Surrogate-model predictions

At the ML-estimated HSE06 level, a complex of a Co atom at an interstitial site and a Cr_i interstitial in HfZrO4 in Pc (an ordered alloy) (remark: shallow levels aren't counted) shows a E(-2/-3) − E_VBM of 5.34 eV.
At the surrogate HSE06 level, a nearest-neighbor pair of a Sc atom occupying a Si site and a S atom occupying a Si site in 4H-SiC (remark: shallow levels aren't counted) shows a transition level above valence band (0/-1) of 2.7 eV.